C12H9Br2O4P [Pc] | ML-r²SCAN+rVV10 | estimated bandgap: 3.54 eV
Cu8Se7 [R-3m] | ML-r2SCAN meta-GGA | estimated bandgap: 0.00 eV
orthorhombic KPtPaSe3 (potassium platinum protactinium selenide) [Cmcm] | ML-r²SCAN+rVV10 | estimated bandgap: 0.58 eV
PbAu8O3(SO3)7 [P1] | ML-optB86b-vdW | estimated bandgap: 0.86 eV
tetragonal NbPd9Cu2 intermetallic [P4/mmm] | ML-r2SCAN meta-GGA | estimated bandgap: 0.00 eV
orthorhombic KVN2 (potassium vanadium nitride) [Cmce] | ML-r2SCAN meta-GGA | estimated bandgap: 1.35 eV
orthorhombic La5IrPb2 intermetallic [Pbam] | ML-r²SCAN+rVV10 | estimated bandgap: 0.00 eV
orthorhombic Y3Fe2Ge5 (yttrium iron germanide) [P2_12_12_1] | ML-r2SCAN meta-GGA | estimated bandgap: 0.00 eV
tetragonal V4Zn intermetallic [I4/mmm] | ML-r2SCAN meta-GGA | estimated bandgap: 0.00 eV
rhombohedral Ga3Al10O17 (gallium aluminum oxide) [R-3m] | ML-r2SCAN meta-GGA | estimated bandgap: 0.00 eV
tetragonal Ba2Zn3In4Al intermetallic [P-4m2] | ML-r2SCAN meta-GGA | estimated bandgap: 0.00 eV
orthorhombic ZrTaCo2Au2Zn2 [Imma] | ML-r2SCAN meta-GGA | estimated bandgap: 0.00 eV
tetragonal CaZnSb2 (calcium zinc antimonide) [I4/mmm] | ML-r²SCAN+rVV10 | estimated bandgap: 0.00 eV
monoclinic Ce8SnTe7Se32 [C2/m] | ML-vdW-DF-cx | estimated bandgap: 0.07 eV
monoclinic Sr3Ge2As4 [P2_1/c] | ML-r²SCAN+rVV10 | estimated bandgap: 1.00 eV
Ta6Nb3Fe10ReSi [P3] | ML-r2SCAN meta-GGA | estimated bandgap: 0.00 eV
monoclinic InMo6S8 (indium molybdenum sulfide) [Cc] | ML-r2SCAN meta-GGA | estimated bandgap: 0.00 eV
trigonal SnSb4Te7 [P-3m1] | ML-DFT-LDA | estimated bandgap: 0.00 eV
Ca4B6SO15 [Pnna] | ML-r2SCAN meta-GGA | estimated bandgap: 4.55 eV
trigonal MnCrCo8IrPdW4 [P31m] | ML-r2SCAN meta-GGA | estimated bandgap: 0.00 eV
Al4Ge2C5 [R-3m] | ML-r²SCAN+rVV10 | estimated bandgap: 0.93 eV
cubic Cu3GaS4 (copper gallium sulfide) [P-43m] | ML-r2SCAN meta-GGA | estimated bandgap: 0.00 eV
cubic Ni3Ga2GeO8 [P2_13] | ML-r2SCAN meta-GGA | estimated bandgap: 1.92 eV
orthorhombic CsRbLaPd5As2 [Cmcm] | ML-r2SCAN meta-GGA | estimated bandgap: 0.00 eV